Properties predicted by machine learning for possibly hypothetical materials.

With ML-DFT-r2SCAN, we obtain for CaTe3O9 [No. 60] a CBM effective mass of 0.87 m₀.
Calculations on Cr2CuN3 [No. 166] with ML-DFT-r2SCAN yield an ωp of 2.05 eV.
With ML-DFT-r2SCAN, we obtain for aluminum containing dissolved tellurium at 650 kelvin a grain boundary segregation free energy of -1.08 eV.
With ML-r²SCAN+rVV10, we obtain for the (011) surface of LiKS [Fddd] an ionization potential (IP) of 3.74 eV.
With ML-r²SCAN+rVV10, we obtain for La8As3NSe4(01-15) [No. 166] a γ_surf of 0.84 J/m^2.
With ML-r²SCAN+U, we obtain for Cu3GePd2O9 [No. 2] an elastic shear modulus of 65 GPa.
Calculations on PoWBr3Cl6 [No. 2] with ML-r²SCAN+U+rVV10 yield a heat of formation of -0.79 eV atom⁻¹.
With ML-DFT-r2SCAN, we obtain for W3Ni on amorphous HfO2 (remark: a learned potential made the glass) a work of separation with slabs frozen at the interface geometry of 2.76 J/m^2.